Approximate values from a learned model (not calculations)

hexagonal Ru (0001)/rhombohedral ZnPdF₆ (011̄2) Schottky contact by ML-r2SCAN+rVV10 with HSE06 band edges (remark: this method failed a lab check) => ΦBn 0.72 eV
tetragonal Hf₂Si (211)/cubic ZnS (110) Schottky contact by ML-r2SCAN+rVV10 with HSE06 band edges (remark: this method failed a lab check) => ΦBn 0.99 eV
monoclinic TaAs₂ (101̄)/cubic BaSe (100) Schottky contact by ML-r2SCAN+rVV10 with HSE06 band edges (remark: this method failed a lab check) => ΦBn 1.87 eV
hcp Lu (101̄1)/cubic CaS (100) Schottky contact by ML-r2SCAN+rVV10 with HSE06 band edges (remark: this method failed a lab check) => ΦBn 0.21 eV
cubic SrHg (111)/fluorite CaF₂ (111) Schottky contact, fit 3 by ML-r2SCAN+rVV10 with HSE06 band edges (remark: this method failed a lab check) => ΦBn 1.89 eV
rhombohedral Ni₃S₂ (101̄1)/hexagonal Mg₃BN₃ (101̄0) Schottky contact by ML-r2SCAN+rVV10 with HSE06 band edges (remark: this method failed a lab check) => ΦBn 1.36 eV
fcc Pb (110)/cubic Na₂S (111) Schottky contact by ML-r2SCAN+rVV10 with HSE06 band edges (remark: this method failed a lab check) => ΦBn 1.25 eV
cubic SrTl (110)/α-SnWO₄ (010) Schottky contact by ML-r2SCAN+rVV10 with HSE06 band edges (remark: this method failed a lab check) => ΦBn 0.04 eV
trigonal Ti₆O (0001)/cubic BaZrO₃ (110) Schottky contact, fit 3 by ML-r2SCAN+rVV10 with HSE06 band edges (remark: this method failed a lab check) => ΦBn 0.29 eV
rhombohedral Bi₄Se₃ (0001)/tetragonal ZnSiAs₂ (110) Schottky contact by ML-r2SCAN+rVV10 with HSE06 band edges (remark: this method failed a lab check) => ΦBn 1.12 eV
orthorhombic Ag₃Sn (001)/orthorhombic V₂MoO₈ (010) Schottky contact by ML-r2SCAN+rVV10 with HSE06 band edges (remark: this method failed a lab check) => ΦBn -0.08 eV
fcc Pt (111)/orthorhombic SiS₂ (100) Schottky contact by ML-r2SCAN+rVV10 with HSE06 band edges (remark: this method failed a lab check) => ΦBn 1.86 eV
cubic Co₂MnGa (110)/tetragonal WO₃ (001) Schottky contact by ML-r2SCAN+rVV10 with HSE06 band edges (remark: this method failed a lab check) => ΦBn -0.72 eV
P63/mmc Ti2AlN(0001) on R-3c LaAlO3(10-14) by ML-r2SCAN+rVV10 with HSE06 band edges (remark: this method failed a lab check) => ΦBn 0.85 eV
fcc Ag (110)/rhombohedral RbHoO₂ (101̄4) Schottky contact by ML-r2SCAN+rVV10 with HSE06 band edges (remark: this method failed a lab check; 4f levels left out) => ΦBn 2.33 eV
fcc Rh (100)/hexagonal BaNiO₃ (112̄0) Schottky contact by ML-r2SCAN+rVV10 with HSE06 band edges (remark: this method failed a lab check) => ΦBn 0.47 eV
hexagonal Tc (0001)/cubic BaZrO₃ (100) Schottky contact by ML-r2SCAN+rVV10 with HSE06 band edges (remark: this method failed a lab check) => ΦBn 1.35 eV
TiSi₂ (021) (Cmcm)/cubic CeO₂ (111) Schottky contact by ML-r2SCAN+rVV10 with HSE06 band edges (remark: this method failed a lab check) => ΦBn 0.69 eV
monoclinic CuAl (001)/rhombohedral MgPdF₆ (213̄2̄) Schottky contact by ML-r2SCAN+rVV10 with HSE06 band edges (remark: this method failed a lab check) => ΦBn 0.87 eV
cubic AuZn (100)/trigonal ZrS₂ (0001) Schottky contact by ML-r2SCAN+rVV10 with HSE06 band edges (remark: this method failed a lab check) => ΦBn 0.24 eV
P-3m1 ZrTe2(0001) on P-43m Cu3NbS4(110) by ML-r2SCAN+rVV10 with HSE06 band edges (remark: this method failed a lab check) => ΦBn 1.95 eV
hcp Lu (0001)/hexagonal GaN (101̄0) Schottky contact by ML-r2SCAN+rVV10 with HSE06 band edges (remark: this method failed a lab check) => ΦBn 0.82 eV
Pm-3m Sc3InN(100) on P42/mnm BeSb2O6(100) by ML-r2SCAN+rVV10 with HSE06 band edges (remark: this method failed a lab check) => ΦBn -0.14 eV
bcc Nb (110)/tetragonal SnO₂ (110) Schottky contact by ML-r2SCAN+rVV10 with HSE06 band edges (remark: this method failed a lab check) => ΦBn -0.51 eV
cubic YPt₃ (111)/orthorhombic CaSO₄ (010) Schottky contact by ML-r2SCAN+rVV10 with HSE06 band edges (remark: this method failed a lab check) => ΦBn 3.59 eV
hexagonal SrAg₅ (0001)/α-Mg₃Sb₂ (101̄1) Schottky contact by ML-r2SCAN+rVV10 with HSE06 band edges (remark: this method failed a lab check) => ΦBn 0.11 eV
oP₁₀-CrB₄ (100)/orthorhombic SrSnO₃ (010) Schottky contact, fit 3 by ML-r2SCAN+rVV10 with HSE06 band edges (remark: this method failed a lab check) => ΦBn 0.37 eV
tetragonal ZrAl₃ (101)/tetragonal BaCu₂O₂ (001) Schottky contact, fit 2 by ML-r2SCAN+rVV10 with HSE06 band edges (remark: this method failed a lab check) => ΦBn 0.44 eV
orthorhombic Ni₃B (010)/cubic PoO₂ (110) Schottky contact by ML-r2SCAN+rVV10 with HSE06 band edges (remark: this method failed a lab check) => ΦBn 0.02 eV
fcc Al (100)/trigonal AgScSe₂ (101̄0) Schottky contact by ML-r2SCAN+rVV10 with HSE06 band edges (remark: this method failed a lab check) => ΦBn 0.55 eV
fcc Cu (111)/rhombohedral BaTiO₃ (112̄0) Schottky contact by ML-r2SCAN+rVV10 with HSE06 band edges (remark: this method failed a lab check) => ΦBn 0.24 eV
tetragonal Ti₂N (210)/γ-AgI (110) Schottky contact by ML-r2SCAN+rVV10 with HSE06 band edges (remark: this method failed a lab check) => ΦBn 0.39 eV